Estimated by a model fitted to DFT

| Formula | Symmetry | Case | Theory | Remark | Result |
|---|---|---|---|---|---|
| diamond cubic Si | Fd-3m | Pt on Si's site next to interstitial Si | surrogate HSE06 | shallow levels aren't counted | (+2/+1) defect level above the top of the valence band 0.23 eV |
| ordered Hf0.5Zr0.5O2 | Pc | La incorporated on the Zr sublattice adjacent to Be incorporated on the Zr sublattice, chemically ordered alloy | ML-predicted HSE06 | shallow levels aren't counted | (-1/-3) defect level above the top of the valence band 1.88 eV |
| monoclinic hafnium oxide | P21/c | F at an interstitial site adjacent to C at an interstitial site | estimated HSE06 | - | pairing energy (energy released on pairing) for (C_{i}–F_{i})^0 from C_{i}^+1 + F_{i}^-1 0.97 eV |
| wurtzite gallium nitride | P63mc | Cr at an interstitial site adjacent to F incorporated on the N sublattice | ML-estimated HSE06 | shallow levels aren't counted | (+2/+1) defect level above the top of the valence band 2.24 eV |
| quartz (silica) | P3221 | Li at an interstitial site adjacent to Al incorporated on the Si sublattice | ML-estimated HSE06 | - | pairing energy (energy released on pairing) for n-type limit, EF = Ec -0.27 eV |
| theta-alumina | - | Sc incorporated on the Al sublattice adjacent to B incorporated on the Al sublattice | ML-HSE06 | - | pairing energy (energy released on pairing) for neutral defects 0.19 eV |
| tetragonal strontium titanate | I4/mcm | Sn incorporated on the Ti sublattice adjacent to N incorporated on the O sublattice | ML-predicted HSE06 | shallow levels aren't counted | (+2/-1) defect level above the top of the valence band 1.59 eV |
| β-Ga2O3 | C2/m | Nb on Ga's site next to S on O's site | surrogate HSE06 | shallow levels aren't counted | (+6/+4) defect level above the top of the valence band 0.75 eV |
| molybdenite (molybdenum disulfide) | P63/mmc | Mn at an interstitial site adjacent to La incorporated on the Mo sublattice | ML-estimated HSE06 | shallow levels aren't counted | (+1/0) defect level above the top of the valence band 1.2 eV |
| bixbyite In2O3 | Ia-3 | Sb on In's site next to a vacancy of O | ML-estimated HSE06 | shallow levels aren't counted | (+4/+3) defect level above the top of the valence band 1.74 eV |
| baddeleyite (zirconia) | - | Si incorporated on the Zr sublattice adjacent to Ba incorporated on the Zr sublattice | surrogate HSE06 | - | pairing energy (energy released on pairing) for (Ba_{Zr}–Si_{Zr})^-2 from Ba_{Zr}^-2 + Si_{Zr}^0 1.19 eV |
| zinc-blende InP | F-43m | In on P's site next to Mg on In's site | ML-estimated HSE06 | shallow levels aren't counted | (+1/0) defect level above the top of the valence band 0.6 eV |
| zinc-blende aluminum arsenide | - | Vac_{As}-mediated Cl_{As} diffusion, charge state +1 | estimated r2SCAN | - | migration barrier 2.58 eV |
| zinc-blende boron arsenide | - | Lu diffusing interstitially, charge state +3 | ML-r2SCAN | - | migration barrier 2.31 eV |
| zinc-blende ZnS | F-43m | Nb incorporated on the Zn sublattice adjacent to In incorporated on the Zn sublattice | surrogate HSE06 | - | pairing energy (energy released on pairing) for (In_{Zn}–Nb_{Zn})^+1 from In_{Zn}^+1 + Nb_{Zn}^0 0.14 eV |
| gallium antimonide-I | - | Mn at an interstitial site adjacent to F incorporated on the Sb sublattice | estimated HSE06 | shallow levels aren't counted | donor ionization energy (+1/0) 0.51 eV |